Estimates, from a fitted model

# ML-estimated in-plane lattice constant [angstroms]; ML-estimated compression modulus [gigapascals]; ML-estimated volume per atom [Å³]; ML-estimated thermal conductivity [W/m·K]; ML-estimated Debye characteristic temperature [K]
BaYSi4 (P-6m2, #187): 5.07 61 22.3 11.5 354
P42/mmc CsCuSi2: 6.6 20.7 34.4 2.95 183
P63/mcm Dy3TiSb5: 8.8 75 24.7 9.3 241
K2Ge2O3 (R-3m, #166): 6.3 30.8 19.18 2.48 315
P63/mmc Sr6Sm2Ti4O17: 5.25 132 13.68 1.89 471
P-62c Ti6GaCl18: 11.6 18.6 24.2 0.97 225
Mg3Nb2Se18 (Fd-3m, #227): 10.0 30.8 25.0 1.18 203
Ag2NHO4 (P3_112, #151): 5.71 31.7 12.32 0.63 176
Co4GeN4 (P6_3mc, #186): 6.4 204 10.19 9.1 518
Ni7Se8 (P3_121, #152): 5.30 92 15.91 9.6 285
Yb31Pt20 (I4/mcm, #140): 8.2 80 23.8 9.3 162
O2H8TeCl6 (Fm-3m, #225): 9.7 11.9 16.20 0.88 197
Cu3Sb0.75Sn0.25S4 (I-42m, #121): 5.67 71 19.59 2.45 295
GdCu0.27Pd0.73Ge (P6_3/mmc, #194): 5.61 99 19.58 8.9 262
P213 SiAl: 6.4 85 17.81 17.4 517
P-3m1 Mn2CoAs2: 3.87 76 15.18 6.2 293
BaMn13 (Fm-3c, #226): 9.5 91 14.83 3.25 365
AuRbF3 (Pm-3m, #221): 5.53 41.7 18.11 7.4 181
R-3 Cr3S3Br: 8.0 54 18.16 1.60 280
Sr3CoNb2O9 (P-3m1, #164): 5.37 150 12.79 2.00 460
Li0.32Fe1.68OHSe (P4/nmm, #129): 3.82 54 13.26 2.98 285
NaPtF6 (R-3, #148): 6.08 22.9 13.45 1.85 227
RbPrO2 (R-3m, #166): 3.59 75 18.94 2.55 319
LiCl3F10 (P6_3, #173): 8.4 11.4 14.91 1.05 198